Learned estimates of DFT results

Task: estimate the ML-DFT (r2SCAN) result for Cu2CdSrO3S (Cm, monoclinic) (remark: without LO-TO splitting).
Answer: highest phonon wavenumber at q = 0 (without LO–TO splitting) 574 1/cm

Q: What does ML-DFT (r2SCAN) give for La2MoO6 (P-3m1, trigonal) (remark: without LO-TO splitting)?
A: The highest phonon wavenumber at q = 0 (without LO–TO splitting) is 806 1/cm.

Q: What does ML-DFT (r2SCAN) give for Na3BiSc2Se6 (C2/m) (remark: without LO-TO splitting)?
A: The highest phonon wavenumber at q = 0 (without LO–TO splitting) is 254 1/cm.

Task: estimate the ML-r2SCAN+U result for CaMn3CuAgF12 (I-4) (remark: without LO-TO splitting).
Answer: highest phonon wavenumber at q = 0 (without LO–TO splitting) 490 1/cm

Task: estimate the ML-DFT (r2SCAN) result for Rh2Te (Fm-3m, cubic) (remark: without LO-TO splitting).
Answer: highest phonon wavenumber at q = 0 (without LO–TO splitting) 185 1/cm

Task: estimate the ML-r2SCAN+U result for Cs2Ni3F8 (C2/m) (remark: without LO-TO splitting).
Answer: highest phonon wavenumber at q = 0 (without LO–TO splitting) 459 1/cm

Q: What does ML-hybrid DFT (HSE06) give for KGd2YO4I2 (P4/mmm, tetragonal) (remark: without LO-TO splitting)?
A: The highest phonon wavenumber at q = 0 (without LO–TO splitting) is 621 1/cm.

Q: What does ML-r2SCAN+U give for Ba2V3O10 (Pmn21) (remark: without LO-TO splitting)?
A: The highest phonon wavenumber at q = 0 (without LO–TO splitting) is 997 1/cm.

Q: What does ML-DFT (r2SCAN) give for LaSeF (P63/mmc) (remark: without LO-TO splitting)?
A: The highest phonon wavenumber at q = 0 (without LO–TO splitting) is 306 1/cm.

Q: What does ML-hybrid DFT (HSE06) give for manganese dioxide (MnO2) (Pbca, orthorhombic) (remark: without LO-TO splitting)?
A: The highest phonon wavenumber at q = 0 (without LO–TO splitting) is 804 1/cm.

Q: What does ML-r2SCAN+U give for CaMo3O6(MnO4)2 (P21/m, monoclinic) (remark: without LO-TO splitting)?
A: The highest phonon wavenumber at q = 0 (without LO–TO splitting) is 1008 1/cm.

Task: estimate the ML-DFT (r2SCAN) result for Ca3Ta2O8 (I41/a, tetragonal) (remark: without LO-TO splitting).
Answer: highest phonon wavenumber at q = 0 (without LO–TO splitting) 847 1/cm

Task: estimate the ML-r2SCAN+rVV10 result for KAg2F4 (Pmma, orthorhombic) (remark: without LO-TO splitting).
Answer: highest phonon wavenumber at q = 0 (without LO–TO splitting) 405 1/cm

Task: estimate the ML-DFT (r2SCAN) result for TiNbNpO6 (P21, monoclinic) (remark: without LO-TO splitting).
Answer: highest phonon wavenumber at q = 0 (without LO–TO splitting) 784 1/cm

Q: What does ML-DFT (r2SCAN) give for Zr4ScAgSn2SO13 (Ccce) (remark: without LO-TO splitting)?
A: The highest phonon wavenumber at q = 0 (without LO–TO splitting) is 783 1/cm.

Task: estimate the ML-DFT (r2SCAN) result for ZnGeTa4S8 (Fmmm, orthorhombic) (remark: without LO-TO splitting).
Answer: highest phonon wavenumber at q = 0 (without LO–TO splitting) 399 1/cm